C34H22N6O14Zn4 in P-1, O vacancy, in the growth that favours it most by ML-r2SCAN with HSE06 band edges (remark: further charges may be stable) -> ΔHf (EF = E_VBM + Eg/2) 2.14 eV
Sr2In2O5 in C2/m by ML-DFT-r2SCAN -> εs 13.6
amorphous La0.43Al0.28Ge0.16Ti0.13O1.65 by ML-DFT-HSE06 (remark: a learned potential made the glass) -> predicted bandgap with tail states 5.02 eV
Ti2GaCo6Cu3 in Pm-3m by ML-r2SCAN, from the Fermi surface -> average Drude plasma frequency 2.89 eV